Estimated by a model fitted to DFT

## Fm-3m LaMg3(110) on P63/mmc LiO(11-20)
ML-estimated r²SCAN+rVV10 results
remark: this method failed a lab check: work of separation
work of separation: 7.11 J m-2

## RbTbSe2 (0001) [R-3m] on SrGa4O7 (110) [C2/c]
ML-estimated r²SCAN+rVV10 results
work of separation: 0.47 J m-2

## OsAl2 (001) [I4/mmm] on CuInO2 (01-12) [R-3m]
ML-estimated r²SCAN+rVV10 results
work of separation: 2.37 J m-2

## CuTe (001) [Pmmn] on CaMg2As2 (10-11) [P-3m1]
ML-estimated r²SCAN+rVV10 results
remark: this method failed a lab check: work of separation
work of separation: 0.41 J m-2

## Rb2SnCl6 (110) [Fm-3m] on AlF3 (11-20) [R-3c]
ML-estimated r²SCAN+rVV10 results
work of separation: 0.6 J m-2

## ZrO2 (001) [P4_2/nmc] on GeSb2Te4 (0001) [R-3m]
ML-estimated r²SCAN+rVV10 results
work of separation: 0.33 J m-2

## LaCu2 (0001) [P6/mmm] on MgAg (110) [Pm-3m]
ML-estimated r²SCAN+rVV10 results
work of separation: 2.21 J m-2

## Pd3S (001) [Cmcm] on PtSi (011) [Pnma]
ML-estimated r²SCAN+rVV10 results
work of separation: 2.82 J m-2

## Co (0001) [P6_3/mmc] on CuAl2 (211) [I4/mcm]
ML-estimated r²SCAN+rVV10 results
work of separation: 3.56 J m-2

## Bi2Ru2O7 (100) [Fd-3m] on CdSe (11-20) [P6_3mc]
ML-estimated r²SCAN+rVV10 results
remark: this method failed a lab check: work of separation
work of separation: 0.97 J m-2

## Nb3Si2 (111) [P4/mbm] on FeAl3Si2 (100) [Pbcn]
ML-estimated r²SCAN+rVV10 results
work of separation: 3.37 J m-2

## Sc-ended ScB2 (11−21)/Sr (001) interface
ML-estimated r²SCAN+rVV10 results
remark: this method has passed no lab check, and failed one on pairs that react
work of separation: 1.22 J m-2

## Cr2AlC (0001) [P6_3/mmc] on GaPO4 (0001) [P3_121]
ML-estimated r²SCAN+rVV10 results
remark: this method failed a lab check: work of separation
work of separation: 2.42 J m-2

## NiSi2 (110) [Fm-3m] on Sb2Te (0001) [P-3m1]
ML-estimated r²SCAN+rVV10 results
work of separation: 0.69 J m-2

## ZrB2 (10-11) [P6/mmm] on Ti2O3 (0001) [R-3c]
ML-estimated r²SCAN+rVV10 results
work of separation: 2.62 J m-2

## Fm-3m Ir(111) on P-3m1 MgAl2C2(0001)
ML-estimated r²SCAN+rVV10 results
remark: this method failed a lab check: work of separation
work of separation: 3.1 J m-2